Task: estimate the ML-PBEsol result for UPa3O8 [R-3m].
Answer: rigidity modulus 82 GPa

Task: estimate the ML-HSE06 on a learned potential's paths result for Te_i diffusion in Sn2CaTe3 [I4/mmm] (path: the easiest).
Answer: migration barrier Em 0.21 eV